Estimates for ideal, clean interfaces

Calculations on BaGeO$_{3}$(001) with a TiSi$_{2}$(001) [Fddd] overlayer with ML-estimated r²SCAN+rVV10 (remark: this method failed a lab check: work of separation) yield an ideal work of separation of 1 J m-2.
With ML-estimated r²SCAN+rVV10, we obtain for AlTi$_{4}$N$_{3}$(0001) with a Nb$_{3}$Au(100) overlayer an ideal work of separation of 4.7 J m-2.
With ML-estimated r²SCAN+rVV10, we obtain for V$_{3}$Si(110) with a Ru(10$\bar{1}$1) overlayer an ideal work of separation of 5.6 J m-2.
Calculations on Mg$_{2}$GeO$_{4}$(111) with a TaN(11$\bar{2}$0) [P$\bar{6}$m2] overlayer with ML-estimated r²SCAN+rVV10 (remark: this method failed a lab check: work of separation) yield an ideal work of separation of 2.9 J m-2.
Calculations on KNdS$_{2}$(10$\bar{1}$4) with a SrGa$_{4}$(112) overlayer with ML-estimated r²SCAN+rVV10 (remark: this method failed a lab check: work of separation) yield an ideal work of separation of 0.8 J m-2.
With ML-estimated r²SCAN+rVV10, we obtain for PtTe(0001) with a TaN(11$\bar{2}$0) [P$\bar{6}$m2] overlayer an ideal work of separation of 1.6 J m-2.
Calculations on I4/mmm Sr2ZnN2(001) on Pm-3m LaAlO3(110) with ML-estimated r²SCAN+rVV10 yield an ideal work of separation of 0.8 J m-2.
With ML-estimated r²SCAN+rVV10, we obtain for Sb$_{2}$Te$_{2}$Se(0001) with a Ba$_{4}$Sb$_{2}$O(001) overlayer an ideal work of separation of 0.4 J m-2.
Calculations on Pt(110) with a PtTe$_{2}$(0001) overlayer with ML-estimated r²SCAN+rVV10 yield an ideal work of separation of 2.2 J m-2.
With ML-estimated r²SCAN+rVV10, we obtain for Fm-3m NdS(100) on Pnnm InS(010) (remark: this method failed a lab check: work of separation) an ideal work of separation of 1.1 J m-2.
Calculations on PbSb$_{2}$O$_{6}$(10$\bar{1}$1) with a SiO$_{2}$(110) [I$\bar{4}$2d] overlayer with ML-estimated r²SCAN+rVV10 yield an ideal work of separation of 2.1 J m-2.
With ML-estimated r²SCAN+rVV10, we obtain for InGaO$_{3}$(0001) with a Ti$_{5}$Te$_{4}$(100) overlayer (remark: this method failed a lab check: work of separation) an ideal work of separation of 0.9 J m-2.